Co3Al2Si3 (C2) was studied in ML-DFT (r2SCAN), where its bulk elastic modulus equals 188 GPa.
Within ML-DFT (r2SCAN), LiCoPdO4 (Imma) is found to have a bulk elastic modulus of 147 GPa.